A fitted model's guesses for possibly hypothetical materials (not simulated directly).

| Crystal | Space group | Functional | Estimated band gap [eV] |
|---|---|---|---|
| orthorhombic BaSr₂O₃ | Imm2 | ML-r2SCANh | 3.75 |